LaYNi4Au6 (space group Pca21); ML-r²SCAN; reflectance (450 nm): 51.2 %
ThFeSi3 (space group I4mm); ML-r²SCAN; absorption of a small sphere in water (400 to 700 nm): 10.4 μm²/μm³
IrNb4S8 (space group P63/mmc); ML-r²SCAN; elastic constant (C13): 47 GPa
CuSi2Ni2GeO9 (space group Pmma); ML-r2SCAN+U; electron mass (along c): 22.2 m_e
HfTi3Mn8Ge8 (space group R3m); ML-r²SCAN; reflectance (633 nm): 51.9 %
Y6Cd2SiGe3Te12 (space group P2); ML-HSE; magnetic moment: 0.000 μB/atom
Y12CoRu2Pt9 (space group P21/m); ML-r²SCAN; highest plasma frequency: 3.50 eV
Hf5Ga2As (space group I4/mcm); ML-r²SCAN; reflectance (450 nm): 43.6 %
Sr3Ga3TaSi2O14 (space group P321); ML-r2SCAN shifted to the HSE06 gap; direct absorption at 589 nm: 0.0 per μm
Li5NBr2 (space group Immm), temperature: 300 K; ML-r²SCAN; frequency below which heat is carried (90%): 237 cm-1
Ta8W8PtC8N7 (space group P-6m2); ML-r²SCAN; least unscreened plasma energy over polarisations: 1.69 eV
BaLi4U2SiPtO12 (space group Pmm2); ML-r2SCAN+U; formation energy with spin-orbit coupling: -2.83 eV/atom
LiHgAsS4 (space group I-4); ML-r2SCAN+rVV10 shifted to the HSE06 gap; onset of direct absorption at 10 per μm: 3.35 eV
Li2BiPSe4 (space group P1); ML-r2SCAN+rVV10; elastic constant (C33): 45 GPa
Sn3Bi3Se2 (space group R3m); ML-r²SCAN; vibrational free energy (298 K): -80 meV/atom
SnB6H14N (space group P1); ML-r2SCAN+rVV10 shifted to the HSE06 gap; estimated onset above band gap: 0.118 eV